Ba$_{2}$PtAuAl$_{4}$ in Amm2; ML-r2SCAN meta-GGA; imaginary dielectric function ε$_{2}$ (interband only) at 2 eV: 10.2
Pt$_{3}$Se in Im$\bar{3}$m; ML-r2SCAN+rVV10; imaginary dielectric function ε$_{2}$ (interband only) at 2 eV: 26.6
Ca$_{4}$HfB in I4$_{1}$md; ML-r2SCAN meta-GGA; imaginary dielectric function ε$_{2}$ (interband only) at 2 eV: 7.5
SmRu$_{4}$Sn$_{6}$ in I$\bar{4}$2m; ML-r2SCAN meta-GGA; imaginary dielectric function ε$_{2}$ (interband only) at 2 eV: 15.2